ML-r²SCAN+rVV10 predicts that monoclinic MgTiN2 (P2_1/m) has a K0 of 201 GPa.
an ML model of the study of adsorption in HSE06 (starting from r²SCAN's structures) gives the (001) surface of V2Se (P4/nmm) an OH adsorption energy (HSE06) of 1.46 eV.
ML-r²SCAN with HSE06's shift gives a-Nb18.1Zr5.8W3.5Te1.7O70.8 (remark: a learned potential made the glass; this method failed a lab check) an estimated Tauc band gap of 4.06 eV.
ML-r²SCAN predicts that rosiaite-type CoGeTeO6 has an estimated electronic band gap of 1.35 eV.